Estimated by a model fitted to DFT

crystal	system	theory	result
monoclinic HfO2	Ca_Hf-Ca_Hf pair	ML-predicted HSE06	binding energy of the complex formed via Ca_Hf(-2) + Ca_Hf(-2) → Ca_Hf–Ca_Hf(-4) -0.78 eV
4H-SiC	B_C-S_Si pair	ML-estimated HSE06	binding energy of the complex formed via B_C(-1) + S_Si(+1) → B_C–S_Si(0) 1.56 eV